Rough figures, taken from calculations and perturbed at random

Crystal & System & Method & Em along [0 0 1] [eV] \\
\hline
rutile germanium(IV) oxide & interstitial bromine (Br_i) diffusion, singly positive & approximate DFT (r2SCAN) & 0.54 \\